Approximate values from a learned model:

compound  symmetry  functional  C11 [GPa]
tetragonal Ca2Ir3MnSi4  P-4m2  ML-r2SCAN  191
orthorhombic CaNp3O12Rb2  Pmc2_1  ML-r2SCAN  112
MgRh6Ga5  Cmmm  ML-r2SCAN  333
cubic Ga8La6Pd7Pt  I-43m  ML-r2SCAN  130
cubic Bi4LaO12Sn3  Im-3m  ML-r2SCAN  229
tetragonal BiOSe2Y  P4/nmm  ML-r2SCAN+rVV10  146
hexagonal CsHgSb  P6_3/mmc  ML-r2SCAN+rVV10  66
monoclinic Au5Y  C2/m  ML-r2SCAN  154
monoclinic CN2Ni8  C2/m  ML-r2SCAN  321
orthorhombic As8Ca2Dy2Ir3Pt2Sb3  Amm2  ML-r2SCAN  177
orthorhombic Se3Si2  Cmcm  ML-r2SCAN+rVV10  39
Zr4TiC4  I4/m  ML-r2SCAN  381
triclinic C34H32N2O4  P-1  ML-r2SCAN+rVV10  18
tetragonal Co2SiSn7  I4/m  ML-r2SCAN  130
monoclinic CdF10Zr2  C2/c  ML-r2SCAN  89
tetragonal Co2IrNiSi2Sr2Zr6  P-4m2  ML-r2SCAN  167
orthorhombic Co3O7V2  Cmc2_1  ML-r2SCAN+U  314
Sr2Pd6Sn  P-3m1  ML-r2SCAN  139
rhombohedral CrSe8V3  R-3m  ML-r2SCAN+rVV10  103
monoclinic BGa2O12Ta3  C2/c  ML-r2SCAN  378
tetragonal O2Pd2Pt9Ta2  I-4m2  ML-r2SCAN  352
monoclinic AgCo2Se12Ta4  C2/m  ML-r2SCAN+rVV10  50
triclinic Ga2NiO24P6V3  P1  ML-r2SCAN+U  217
tetragonal TaTe4  P4/ncc  ML-r2SCAN  75